Learned estimates of DFT results for known or invented materials

We ran ML-r2SCAN on Mg14PdBi in P-6m2, #187 and found that its bulk modulus is 44.5 GPa.
When Mg9Be9C6N4 in Immm, #71 is calculated with ML-HSE06 (remark: without LO-TO splitting), the highest zone-center phonon is 998 cm⁻¹.
We ran ML-r²SCAN+rVV10 on RbK2TeCl in Cmcm and found that its electron effective mass is 0.35 electron masses.
When melt-quenched amorphous Zr0.59Si0.25Hf0.16O2 is calculated with ML-r²SCAN+rVV10 (remark: a learned potential made the glass), the formation energy is -3.48 eV/atom.
When LaCu2Zn3 in P6/mmm, #191 is calculated with ML-r²SCAN, from the Fermi surface, the mean plasma frequency is 5.21 eV.
When ThSi2F12 in C2/m, #12 is calculated with ML-r2SCAN, the electronic permittivity is 2.11.
When bilayer LiAlP2S6 is calculated with ML-r²SCAN+rVV10 (remark: this method failed a lab check), the work of separation is 0.230 J/m².
We ran ML-r²SCAN+rVV10 on α-diplatinum silicide(112) surface and found that its work function is 5.32 eV.
We ran ML-r2SCAN on Zr3SiO in Cmcm, #63 and found that its bulk modulus is 163 GPa.
We ran ML-RPBE on the (001) surface of YThSi2 in Pmma and found that its adsorption energy of H by RPBE is -0.33 eV.
When Sm3TlIn2PtS9 in Cc, #9 is calculated with ML-r2SCAN, the formation energy is -1.42 eV per atom.
When a pair of B_U and U_B antisite defects in UB in Cmcm, #63 (charge: 0) is calculated with ML-r2SCAN, the energy to exchange two nearby atoms is 6.39 eV.